Estimated by a model fitted to DFT

Si (Fd-3m), Co hopping via vacancies, diamond-cubic, on Si's site, paired with a vacancy of Si, charge 0
functional: ML-estimated r2SCAN
activation energy for migration: 1.21 eV

Co, K(Co) diffusing via V(Co), hcp
functional: ML-predicted r2SCAN
long-range migration barrier: 1.48 eV

La2O3, Cd(La) diffusing via V(La), q = -4, hexagonal
functional: ML-r2SCAN
hopping barrier for long-range diffusion: 1.45 eV

Y2O3 (Ia-3), interstitially diffusing S in the 0 charge state, bixbyite
functional: estimated r2SCAN
migration enthalpy: 1.37 eV

zinc-blende GaP, 0 state of Sn atom at an interstitial site
functional: estimated HSE06
migration barrier: 0.83 eV

Hf0.5Zr0.5O2 in hafnia's polar orthorhombic form, with Hf and Zr in alternate (001) planes, +2 state of the interstitial Si atom
functional: ML-predicted r2SCAN
migration barrier: 1.68 eV

GaSb, Zr on the Ga site paired with a Ga vacancy in the -2 charge state, zinc-blende
functional: estimated HSE06
long-range migration barrier: 2.04 eV

YOF, Si_int^0, rhombohedral
functional: ML-r2SCAN
migration energy: 1.35 eV

SnO2 (P42/mnm), interstitial palladium diffusion, rutile, charge 0
functional: ML-estimated r2SCAN
migration barrier: 0.34 eV

β-Si3N4, C_N–V_N complex in charge state 0
functional: ML-predicted HSE06
long-range migration barrier: 4.86 eV

NiSi2 (Fm-3m), K on the Si site paired with a Si vacancy, fluorite-type
functional: surrogate r2SCAN
migration enthalpy: 1.93 eV

hafnon, HfSiO4, diffusing Co interstitials in the +2 charge state
functional: ML-estimated r2SCAN
diffusion barrier: 0.6 eV

TiO2 (I41/amd), interstitial manganese diffusion, anatase, charge 0
functional: estimated r2SCAN
migration barrier: 0.88 eV

LiTaO3 (R3c), interstitial Co atoms, q = +2, rhombohedral
functional: ML-estimated HSE06
migration barrier: 1.89 eV

fluorite-type CoSi2, vacancy-assisted H on Si sites (with V_Si)
functional: ML-predicted r2SCAN
kinetic barrier to long-range diffusion: 1.42 eV

zinc-blende CdTe, I_Te bound to a nearest-neighbour Te vacancy with charge +1
functional: ML-estimated r2SCAN
diffusion barrier: 1.65 eV

SnO (P4/nmm), K in interstitial configuration carrying total charge +1, tetragonal
functional: estimated HSE06
activation energy for migration: 0.59 eV

SiC, In on the C site paired with a C vacancy [+1], 3C
functional: estimated r2SCAN
migration barrier: 6.89 eV

WC-type TaN, B(N) diffusing via V(N)
functional: ML-r2SCAN
migration barrier: 4.43 eV

ZnTe, S on Te moving with a neighbouring V_Te in charge state 0, zinc-blende
functional: estimated r2SCAN
hopping barrier for long-range diffusion: 1.95 eV

SrTiO3 (I4/mcm), +3 state of Ta_int, tetragonal
functional: ML-r2SCAN
rate-limiting migration barrier: 2.19 eV

InP (F-43m), W migration by the interstitial mechanism, zinc-blende, charge +1
functional: estimated r2SCAN
migration barrier: 1.07 eV

rock-salt TiC, F on interstitial sites
functional: ML-predicted r2SCAN
activation energy for migration: 2.89 eV

ZrO2 (P42/nmc), interstitial Pt atom in charge state 0, tetragonal
functional: ML-r2SCAN
hopping barrier for long-range diffusion: 1.52 eV

Sc2O3 (Ia-3), Bi migration by the interstitial mechanism, bixbyite, charge -1
functional: estimated r2SCAN
long-range migration barrier: 1.47 eV

InGaZnO4 (P2/m), Sr migration by the interstitial mechanism, ordered crystalline, charge +2
functional: estimated r2SCAN
hopping barrier for long-range diffusion: 1.32 eV

wurtzite BeO, -1 state of Nb substituting Be and migrating via a Be vacancy
functional: ML-r2SCAN
diffusion barrier: 2.58 eV

TaC, vacancy-mediated Si_Ta (V_Ta partner), rock-salt
functional: surrogate r2SCAN
long-range migration barrier: 4.78 eV

diamond, interstitially diffusing Ag with charge +2
functional: estimated r2SCAN
migration barrier: 1.04 eV

zinc-blende AlAs, Ge on interstitial sites, q = 0
functional: estimated HSE06
hopping barrier for long-range diffusion: 0.94 eV

α-Al2O3, diffusing Sc interstitials [+3]
functional: surrogate r2SCAN
hopping barrier for long-range diffusion: 3.64 eV

GaN (P63mc), +1 state of mobile interstitial P, wurtzite
functional: estimated r2SCAN
activation energy for migration: 1.2 eV